Surrogate-model predictions for known or invented materials.

Q: What does ML-DFT-r2SCAN give for YGa₂Ag₂As₂Au₁₂(103) surface (I4/mmm, no. 139)?
A: The WF is 4.62 eV.

Task: estimate the ML-DFT-r2SCAN result for ZrIn(101) surface (P4/mmm, no. 123).
Answer: WF 4.16 eV